Compound & Method & Remark & Gate electrode EWF [eV] \\
\hline
OsRe in contact with a-SiO$_2$ & ML-DFT (r2SCAN) & a learned potential made the glass; this method failed a lab check & 4.43 \\
largely disordered La on amorphous HfSiO4 with 4.5 O/nm² between them & ML-DFT (r2SCAN) & a learned potential made the glass; this method failed a lab check & 3.60 \\
CoRu on amorphous ZrO2 & ML-DFT (r2SCAN) & a learned potential made the glass; this method failed a lab check & 4.48 \\
SrNb on amorphous Al2O3 with 4.5 O/nm² between them & ML-DFT (r2SCAN) & a learned potential made the glass; this method failed a lab check & 3.11 \\
AuTc in contact with a-SiO$_2$ & ML-DFT (r2SCAN) & a learned potential made the glass; this method failed a lab check & 4.54 \\
Pt$_3$Ag in contact with a-Al$_2$O$_3$, with 2 interfacial O atoms per nm² & ML-DFT (r2SCAN) & a learned potential made the glass; this method failed a lab check & 5.55 \\
largely disordered Y$_3$Rh in contact with a-ZrO$_2$, with 4.5 interfacial O atoms per nm² & ML-DFT (r2SCAN) & a learned potential made the glass; this method failed a lab check & 3.46 \\
CdPb on amorphous SiO2 & ML-DFT (r2SCAN) & a learned potential made the glass; this method failed a lab check & 3.89 \\
ZrSi on amorphous ZrO2 & ML-DFT (r2SCAN) & a learned potential made the glass; this method failed a lab check & 3.76 \\
crystalline Ru3Ti on amorphous Al2O3 & ML-DFT (r2SCAN) & a learned potential made the glass; this method failed a lab check & 4.49 \\
Sc$_3$Co in contact with a-ZrO$_2$, with 4.5 interfacial O atoms per nm² & ML-DFT (r2SCAN) & a learned potential made the glass; this method failed a lab check & 3.50 \\
In$_3$Ir in contact with a-Al$_2$O$_3$ & ML-DFT (r2SCAN) & a learned potential made the glass; this method failed a lab check & 3.94 \\